| Formula | Space group | Method | C_abs/V of a small sphere in water (700–1350 nm) [μm²/μm³] |
|---|---|---|---|
| tetragonal MnNiIr6 intermetallic | P4/mmm, No. 123 | ML-r2SCAN meta-GGA | 2.28 |
| orthorhombic silver platinum sulfide Ag2PtS2 | Pmm2, No. 25 | ML-r2SCAN meta-GGA | 5.26 |
| orthorhombic SrZrPt2In4 intermetallic | Amm2, No. 38 | ML-r2SCAN meta-GGA | 5.03 |
| tetragonal CaNiSn3 intermetallic | I4mm, No. 107 | ML-r2SCAN meta-GGA | 4.55 |
| trigonal AuPt3SnNi3Sc3Zr9 | P3m1, No. 156 | ML-r2SCAN meta-GGA | 5.00 |
| orthorhombic molybdenum tantalum nitride Mo3TaN | Cmcm, No. 63 | ML-r2SCAN meta-GGA | 3.94 |
| tetragonal calcium copper iridium germanide Ca2Cu4IrGe3 | P-4m2, No. 115 | ML-r2SCAN meta-GGA | 4.88 |
| orthorhombic Rh4GaMg3La7Ca3 | Ibam, No. 72 | ML-r2SCAN meta-GGA | 6.04 |
| Ba3LaMn4B6 | C2/m | ML-r2SCAN meta-GGA | 7.42 |
| cubic OsIr7Al8 intermetallic | Pm-3m, No. 221 | ML-r2SCAN meta-GGA | 7.78 |
| cubic ruthenium rhodium aluminum germanide RuRhAlGe | F-43m, No. 216 | ML-r2SCAN meta-GGA | 5.98 |
| Zr5TeO4 | C2/m | ML-r2SCAN meta-GGA | 5.07 |
| monoclinic bismuth rhodium telluride BiRh2Te3 | C2/m, No. 12 | ML-r2SCAN+rVV10 | 4.44 |
| Ba3Ca7GaCo2Ag6P | I4mm | ML-r2SCAN meta-GGA | 7.21 |
| tetragonal Y5PtGa4 intermetallic | P4/mmm, No. 123 | ML-r2SCAN meta-GGA | 3.77 |
| orthorhombic SrPt3Ga2 intermetallic | Fddd, No. 70 | ML-r2SCAN meta-GGA | 4.58 |
| cubic LaAu4Ag intermetallic | F-43m, No. 216 | ML-r2SCAN meta-GGA | 5.75 |
| tetragonal TaRu9Zr2 intermetallic | P4/mmm, No. 123 | ML-r2SCAN meta-GGA | 3.10 |
| tetragonal Ba2PdPt4Sn3 intermetallic | P-4m2, No. 115 | ML-r2SCAN meta-GGA | 7.20 |
| Ag2RhSb | F-43m | ML-r2SCAN meta-GGA | 9.2 |
| orthorhombic BiTi4AsP2 | Pmmm, No. 47 | ML-r2SCAN meta-GGA | 5.52 |
| Ti6Al2Ga3Ir3 | R-3m | ML-r2SCAN meta-GGA | 3.14 |
| orthorhombic O2Ag3Zn | Pmm2, No. 25 | ML-r2SCAN meta-GGA | 11.1 |
| monoclinic platinum manganese selenide PtMnSe4 | P2/m, No. 10 | ML-r2SCAN+rVV10 | 3.79 |